Estimates for ideal, clean interfaces

Within ML-r2SCAN+rVV10, a film of hexagonal niobium nitride (10-10) on magnesium fluoride (101) (remark: this method failed a lab check: work of separation) is found to have a work of separation of 0.91 J/m².
Within ML-r2SCAN+rVV10, a film of copper(100) on NdZn(110) is found to have a work of separation of 2.6 J/m².
Within ML-r2SCAN+rVV10, a film of indium phosphide (111)A on hexagonal cadmium sulfide (0001)B is found to have a work of separation of 1.66 J/m².
Im-3m Ta(110) on Fm-3m GdSb(100) was studied in ML-r2SCAN+rVV10, where its work of separation equals 2.97 J/m².
I4/mcm Hf2Si(101) on Pm-3m HoTl(110) was studied in ML-r2SCAN+rVV10, where its work of separation equals 2.57 J/m².
Within ML-r2SCAN+rVV10, a film of niobium digermanide (10-10) on Ta4AlC3(0001) is found to have a work of separation of 3.8 J/m².
Within ML-r2SCAN+rVV10, a film of ruthenium dioxide (110) on Ta3B2(100) is found to have a work of separation of 4.99 J/m².
a film of nickel nitride (10-11) on Mo3B2(110) was studied in ML-r2SCAN+rVV10, where its work of separation equals 5.39 J/m².
a film of niobium(110) on sodium pentasulfide (110) was studied in ML-r2SCAN+rVV10 (remark: this method failed a lab check: work of separation), where its work of separation equals 3.21 J/m².
Within ML-r2SCAN+rVV10, a film of rhenium(0001) on sodium sulfide (111) (remark: this method failed a lab check: work of separation) is found to have a work of separation of 0.57 J/m².
a film of AuSn(0001) on YCuS2(001) was studied in ML-r2SCAN+rVV10 (remark: this method failed a lab check: work of separation), where its work of separation equals 0.58 J/m².
Within ML-r2SCAN+rVV10, a film of tetragonal molybdenum dioxide (100) on Bi2OS2(001) (remark: this method failed a lab check: work of separation) is found to have a work of separation of 0.39 J/m².
Within ML-r2SCAN+rVV10, a film of hafnium(10-11) on lanthanum fluoride selenide (10-10) (remark: this method failed a lab check: work of separation) is found to have a work of separation of 1.26 J/m².
Within ML-r2SCAN+rVV10, a film of thorium monoselenide (100) on actinium(110) is found to have a work of separation of 0.96 J/m².
a film of nickel monoaluminide (110) on Ta3B2(111) was studied in ML-r2SCAN+rVV10, where its work of separation equals 3.79 J/m².
Within ML-r2SCAN+rVV10, F-43m LiAlSi(110) on F-43m GaAs(100) is found to have a work of separation of 1.16 J/m².
Within ML-r2SCAN+rVV10, lead(111) in contact with baddeleyite-structured zirconia(111) (remark: this method failed a lab check: a work of adhesion's change between two substrates) is found to have a work of separation of 0.43 J/m².
Within ML-r2SCAN+rVV10, P4/mmm PdHg(111) on Pnma ZrGe(001) is found to have a work of separation of 2.49 J/m².
a film of LaNi2(111) on vanadium aluminum carbide (0001) was studied in ML-r2SCAN+rVV10, where its work of separation equals 3.09 J/m².
Within ML-r2SCAN+rVV10, a film of Cs2P3(111) on cadmium oxide (100) is found to have a work of separation of 0.42 J/m².
strontium(111) in contact with Mg-terminated potassium magnesium fluoride (001) was studied in ML-r2SCAN+rVV10 (remark: this method failed a lab check: a work of adhesion's change between two substrates), where its work of separation equals 0.41 J/m².
Within ML-r2SCAN+rVV10, P4/nmm TaMoN(001) on I4/mmm Dy2O2Te(101) (remark: this method failed a lab check: work of separation) is found to have a work of separation of 1.14 J/m².
Within ML-r2SCAN+rVV10, a film of Zr5Al3C(0001) on sodium phosphide (0001) (remark: this method failed a lab check: work of separation) is found to have a work of separation of 1.66 J/m².
Within ML-r2SCAN+rVV10, a film of tetragonal molybdenum dioxide (100) on praseodymium(0001) is found to have a work of separation of 3.22 J/m².
a film of sodium(100) on titanium(0001) was studied in ML-r2SCAN+rVV10, where its work of separation equals 1.16 J/m².
I4/mmm MoSi2(110) on F-43m ZnS(100) was studied in ML-r2SCAN+rVV10 (remark: this method failed a lab check: work of separation), where its work of separation equals 1.23 J/m².
Within ML-r2SCAN+rVV10, bismuth(0001) in contact with lithium metasilicate (100) (remark: this method failed a lab check: a work of adhesion's change between two substrates) is found to have a work of separation of 0.21 J/m².
a film of dihafnium sulfide (0001) on copper gallium oxide (11-20) was studied in ML-r2SCAN+rVV10 (remark: this method failed a lab check: work of separation), where its work of separation equals 3.14 J/m².
a film of niobium disilicide (0001) on zirconium disulfide (0001) was studied in ML-r2SCAN+rVV10 (remark: this method failed a lab check: work of separation), where its work of separation equals 0.88 J/m².
Within ML-r2SCAN+rVV10, a film of cesium(110) on iridium oxide (100) is found to have a work of separation of 1.93 J/m².
a film of ZrW2(110) on lanthanum hafnate (110) was studied in ML-r2SCAN+rVV10 (remark: this method failed a lab check: work of separation), where its work of separation equals 1.57 J/m².
Within ML-r2SCAN+rVV10, a film of ScNi2(110) on lithium antimonide (110) (remark: this method failed a lab check: work of separation) is found to have a work of separation of 2.19 J/m².